Neural-network predictions for possibly hypothetical materials

Calculations on CaCu₃O₁₂Os₄ in Im3̄, #204 with ML-r2SCAN meta-GGA yield a volume dependence of the magnetic moment, ∂ln m/∂ln V of 0.87. With ML-r2SCAN meta-GGA, we obtain for CoGeTa₂ in P2₁/m, #11 a reflectivity (550 nm) of 49.3 %. Calculations on Mg2Hf2Nb in I4/mmm with ML-r2SCAN meta-GGA yield a lowest bare plasma energy over all polarisations of 2.66 eV. With ML-r2SCAN meta-GGA, we obtain for Ni4Ag2Ir in C2/m a resistivity–mean free path product along the best axis of 9.1 ×10⁻¹⁶ Ω m². With ML-r2SCAN meta-GGA, we obtain for EuHfNiF8 in P2/m an elastic modulus c66 of 24.7 GPa. With ML-r2SCAN+rVV10, we obtain for GaP₃SiZn in P2₁/c, #14 a cohesive energy of 3.74 eV atom⁻¹. With ML-r2SCAN meta-GGA, we obtain for Sb2IrS2 in Ibam a reflectivity (450 nm) of 44.0 %. Calculations on CuLaO₈W₂ in P1̄, #2 (T = 300 K) with ML-r2SCAN meta-GGA yield a lattice thermal conductivity along [001] of 1.71 W/m-K. Calculations on CrIn₂MgO₆ in C2/m, #12 with ML-r2SCAN+U shifted to the HSE06 gap yield an estimated excess of the optical onset over the energy gap of 0.143 eV. With ML-r2SCAN meta-GGA, we obtain for AlGaIn₁₅IrMg in Cmc2₁, #36 a L* (CIELAB colour) of 92.0. With ML-r2SCAN meta-GGA, we obtain for KC₃O₅P₄H in P1̄, #2 a highest longitudinal-optic mode frequency at the Brillouin zone centre of 2685 cm^-1. Calculations on Ba3Fe3VSi2O14 in P321 with ML-r2SCAN+U and HSE06 yield an ionic contribution to the dielectric constant of 9.3.